| Compound | Space group | System | Method | Remark | Result |
|---|---|---|---|---|---|
| Fm-3m LiH(100) on P63/mmc SrIn2P2(10-10) | - | - | ML-r²SCAN+rVV10 with HSE06 band edges | - | valence offset (film less substrate) -2.67 eV |
| Ge–As–Sb–Se–S glass (9 at.% Ge, 21 at.% As, 37 at.% Sb, 6 at.% Se and 27 at.% S) | - | - | an ML model of a learned potential | - | density 4.72 g/cm³ |
| Rh4PtCo2MnMg2 | No. 82 | - | ML-HSE06 hybrid DFT | - | estimated band gap 0.00 eV |
| BL Ta3SiTe6 | - | - | ML-r²SCAN+rVV10 | this method failed a lab check | work of separation 0.362 J/m² |
| ZrSc6N7 | No. 166 | (01-18) surface plane | ML-r2SCAN meta-GGA | - | work function 2.45 eV |
| Ta3Ni10Sb3 | No. 189 | - | ML-r²SCAN+rVV10 | - | shear modulus 54 GPa |
| MgCrO4 (magnesium chromate) | No. 12 | - | ML-r2SCAN meta-GGA | without LO-TO splitting | top optical phonon 1045 cm⁻¹ |
| Gd2CuIr | Fm-3m | - | ML-r2SCAN meta-GGA | - | bulk modulus 100 GPa |
| Mn5Sc6 | No. 12 | (20-1) surface plane | ML-r2SCAN meta-GGA | - | surface energy 1.32 J/m² |
| P-43m Cu3NbSe4(100)/R-3m RbLaS2(10-14) | - | - | ML-r²SCAN+rVV10 with HSE06 band edges | - | valence offset (film less substrate) 0.27 eV |
| HgLa2BaS5 | No. 113 | neutral S vacancy, S-rich | ML-r2SCAN meta-GGA | - | defect formation energy 1.47 eV |
| OsCd2O4 | No. 62 | - | ML-HSEsol | without LO-TO splitting | top optical phonon 826 cm⁻¹ |
| Ir2P on CdS(0001) | - | - | ML-r²SCAN with HSE06 band edges | this method failed a lab check | electron barrier 0.34 eV |
| NiSi2(111)/1L BiOI | - | - | ML-r²SCAN+rVV10 | - | unrelaxed work of separation 0.28 J/m² |
| R-3m CdCl2(0001)/R-3c Al2O3(0001) | - | - | ML-r²SCAN+rVV10 with HSE06 band edges | - | valence offset (film less substrate) -1.82 eV |
| MgGe2O4 | No. 138 | - | ML-HSE06 hybrid DFT | - | estimated band gap 3.95 eV |
| Cu7HgBe8Si16As32 | No. 82 | (102) surface plane | ML-r2SCAN meta-GGA | - | surface energy 0.84 J/m² |
| Al2SiO | No. 122 | - | ML-DFT-LDA | - | estimated band gap 0.00 eV |
| AgZnGaS3 | C2221 | - | ML-r2SCAN meta-GGA | - | electronic permittivity by r2SCAN 5.97 |
| Fe–Hf–W glass (71 at.% Fe, 23 at.% Hf and 6 at.% W) | - | - | ML-r2SCAN meta-GGA | a learned potential made the glass | density 10.79 g/cm³ |
| Ca18H24CuN6O6 | No. 2 | - | ML-r²SCAN+rVV10 | - | mean electron mass 6.8 electron masses |
| Ba2AlMoO6 | C2/m | - | ML-r²SCAN+U | - | hole mass 6.1 m_e |
| V6Cr5Ge3Mo3O34 | No. 50 | - | ML-r²SCAN+U | - | bulk modulus 187 GPa |
| C2/m As2Te3(201) on Pmn21 Cu3PSe4(110) | - | - | ML-r²SCAN+rVV10 | this method failed a lab check | work of separation 0.27 J/m² |
| Ra2PuPoO6 | P-1 | - | ML-r²SCAN+U | - | estimated band gap 1.29 eV |
| YScO3/CaSnO3 on Ba0.5Ca0.5Hf0.75Ge0.25O3(001) | - | - | an ML model of a dielectric-dependent hybrid + spin-orbit coupling | this method failed a lab check | hole barrier from the first layer into the second 0.90 eV |
| MnFeCl4 | No. 62 | - | ML-r²SCAN+U+rVV10 | - | estimated band gap 3.09 eV |
| Ga2GeAs2 | No. 160 | - | ML-r2SCAN meta-GGA | - | estimated band gap 0.55 eV |
| amorphous As73Sc27 oxynitride with 37% N | - | - | ML-HSE06 hybrid DFT | a learned potential made the glass | estimated gap with tail states 3.43 eV |
| monolayer SnS on TiC(100) | - | - | ML-r²SCAN+rVV10 with HSE06 band edges | this method failed a lab check | electron barrier 1.35 eV |
| NbGdB4 | No. 55 | (110) surface plane | ML-r2SCAN meta-GGA | - | surface energy 2.57 J/m² |
| Sn2AlLiF12 | No. 163 | - | ML-r2SCAN meta-GGA | - | estimated band gap 5.61 eV |